Learned estimates of DFT results for real and hypothetical materials (not simulated directly)

Calculations on amorphous 30.6La2O3-50.7TiO2-18.7Al2O3 (mol%) with ML-r²SCAN+rVV10 (remark: a learned potential made the glass) yield a modulus of elasticity of 98 GPa.

Calculations on amorphous N46Lu44B10 oxynitride with 36% N with ML-r²SCAN+rVV10 (remark: a learned potential made the glass) yield a modulus of elasticity of 88 GPa.

With ML-r²SCAN+rVV10, we obtain for amorphous Ge23Se51S14Sb12 (remark: a learned potential made the glass) a modulus of elasticity of 16 GPa.

Calculations on amorphous W52Al14Fe19Cu15 with ML-r²SCAN (remark: a learned potential made the glass; the modulus is about 15% above a fully relaxed glass's) yield a modulus of elasticity of 171 GPa.

With ML-r²SCAN+rVV10, we obtain for amorphous 87SnO2-13Bi2O3 (mol%) (remark: a learned potential made the glass) a modulus of elasticity of 102 GPa.

With ML-r²SCAN+rVV10, we obtain for amorphous Ge15Sb33Te52 (remark: a learned potential made the glass) a modulus of elasticity of 23 GPa.

Calculations on amorphous Y93Ta5Lu2 oxide with ML-r²SCAN+rVV10 (remark: a learned potential made the glass) yield a modulus of elasticity of 113 GPa.

Calculations on amorphous Sn29Te53Se18 with ML-r²SCAN+rVV10 (remark: a learned potential made the glass) yield a modulus of elasticity of 23 GPa.

With ML-r²SCAN+rVV10, we obtain for amorphous 46.5In2O3-29.9MgO-11P2O5-12.6SnO2 (mol%) (remark: a learned potential made the glass) a modulus of elasticity of 102 GPa.

With ML-r²SCAN, we obtain for amorphous Fe81B16C3 (remark: a learned potential made the glass; the modulus is about 15% above a fully relaxed glass's) a modulus of elasticity of 171 GPa.

Calculations on amorphous Hf0.56Al0.24Y0.2O1.339N0.294 with ML-r²SCAN+rVV10 (remark: a learned potential made the glass) yield a modulus of elasticity of 145 GPa.

With ML-r²SCAN+rVV10, we obtain for amorphous In20Sn8Se72 (remark: a learned potential made the glass) a modulus of elasticity of 25 GPa.

With ML-r²SCAN+rVV10, we obtain for amorphous In15Sn5Te54Se26 (remark: a learned potential made the glass) a modulus of elasticity of 23 GPa.

Calculations on amorphous Te18As9Se73 with ML-r²SCAN+rVV10 (remark: a learned potential made the glass) yield a modulus of elasticity of 14 GPa.

Calculations on amorphous Al75Nb17Ti8 oxide with ML-r²SCAN+rVV10 (remark: a learned potential made the glass) yield a modulus of elasticity of 145 GPa.

Calculations on amorphous Al44B29Si27 oxide with ML-r²SCAN+rVV10 (remark: a learned potential made the glass) yield a modulus of elasticity of 75 GPa.

Calculations on amorphous Zr71Cu29 oxide with ML-r²SCAN+rVV10 (remark: a learned potential made the glass) yield a modulus of elasticity of 126 GPa.

With ML-r²SCAN+rVV10, we obtain for amorphous Sb89Zr11 oxide (remark: a learned potential made the glass) a modulus of elasticity of 80 GPa.

Calculations on amorphous Si90Hf10 oxide with ML-r²SCAN+rVV10 (remark: a learned potential made the glass) yield a modulus of elasticity of 69 GPa.

Calculations on amorphous 70.5ZnO-15.6P2O5-13.9ZrO2 (mol%) with ML-r²SCAN+rVV10 (remark: a learned potential made the glass) yield a modulus of elasticity of 82 GPa.

Calculations on amorphous Fe69P23Y8 with ML-r²SCAN (remark: a learned potential made the glass; the modulus is about 15% above a fully relaxed glass's) yield a modulus of elasticity of 131 GPa.

With ML-r²SCAN+rVV10, we obtain for amorphous In10As80Ag10 (remark: a learned potential made the glass) a modulus of elasticity of 42 GPa.

Calculations on amorphous 52.7Al2O3-47.3SiO2 (mol%) with ML-r²SCAN+rVV10 (remark: a learned potential made the glass) yield a modulus of elasticity of 120 GPa.

Calculations on amorphous Sb46Si9P11Y34 with ML-r²SCAN+rVV10 (remark: a learned potential made the glass) yield a modulus of elasticity of 53 GPa.

With ML-r²SCAN+rVV10, we obtain for amorphous Ta54Bi37Co9 oxide (remark: a learned potential made the glass) a modulus of elasticity of 72 GPa.

With ML-r²SCAN+rVV10, we obtain for amorphous W56Si22Te16Se6 (remark: a learned potential made the glass) a modulus of elasticity of 110 GPa.

Calculations on amorphous Ge83N12H5 (ρ = 2.235 g/cm³) with ML-r²SCAN+rVV10 (remark: a learned potential made the glass) yield a modulus of elasticity of 92 GPa.

With ML-r²SCAN, we obtain for amorphous Ti52Al48 (remark: a learned potential made the glass; the modulus is about 15% above a fully relaxed glass's) a modulus of elasticity of 122 GPa.

Calculations on amorphous Si0.62Zr0.38O0.24N1.173 with ML-r²SCAN+rVV10 (remark: a learned potential made the glass) yield a modulus of elasticity of 180 GPa.

Calculations on amorphous 35La2O3-32.1WO3-21.9CaO-10.9Ga2O3 (mol%) with ML-r²SCAN+rVV10 (remark: a learned potential made the glass) yield a modulus of elasticity of 69 GPa.

With ML-r²SCAN+rVV10, we obtain for amorphous 50.4Ga2O3-49.6ZrO2 (mol%) (remark: a learned potential made the glass) a modulus of elasticity of 120 GPa.

Calculations on amorphous Co54B24Zr22 with ML-r²SCAN (remark: a learned potential made the glass; the modulus is about 15% above a fully relaxed glass's) yield a modulus of elasticity of 162 GPa.